Formula; Symmetry; Method; Shear modulus [GPa]
Sr3Co8Si4; I4/mmm, #139; ML-DFT (r2SCAN); 38